Predictions of a model fitted to DFT for known or invented materials (not first-principles results):

With ML-hybrid DFT (HSE06), we obtain for CaY8MgSi6O26 in No. 143 an E_f of -3.38 eV atom⁻¹.
With ML-DFT (r2SCAN), we obtain for Tl3Co on amorphous HfO2 (remark: a learned potential made the glass; this method failed a lab check) an effective work function (EWF) of 3.87 eV.